Estimates for ideal, clean interfaces

Compound  Theory  Remark  Work of separation [J/m²]
Y(0001)/Y-terminated YB2(0001) interface  ML-r2SCAN+rVV10  this method has passed no lab check, and failed one on pairs that react  1.92
Fm-3m Ag(111) on Pnnm RuP2(001)  ML-r2SCAN+rVV10  this method failed a lab check: work of separation  2.06
V2B3(010) on a SrHCl(001) substrate  ML-r2SCAN+rVV10  this method failed a lab check: work of separation  0.87
Ta2B(001) on a cubic CsPbBr3(100) substrate  ML-r2SCAN+rVV10  this method failed a lab check: work of separation  1.38
Sc2C(01-11) on a Li3PO4(100) substrate  ML-r2SCAN+rVV10  this method failed a lab check: work of separation  0.86
P63/mmc Pm(0001) on C2/m Ni3Sn4(100)  ML-r2SCAN+rVV10  -  3.2
Cu15Si4(100) on an ErSb(100) substrate  ML-r2SCAN+rVV10  -  1.79
YPt3(110) on an AlInN2(100) [wurtzite (11-20)] substrate  ML-r2SCAN+rVV10  this method failed a lab check: work of separation  2.46
CoSi2(110) on a ZrCoBi(110) substrate  ML-r2SCAN+rVV10  this method failed a lab check: work of separation  2.73
ScTe(10-11) on a hexagonal NbN(10-12) substrate  ML-r2SCAN+rVV10  -  2.39
Ru(10-10) on a Ti2Se(110) substrate  ML-r2SCAN+rVV10  -  4.71
P42/mnm RuO2(110) on F-43m InAs(100)  ML-r2SCAN+rVV10  this method failed a lab check: work of separation  1.53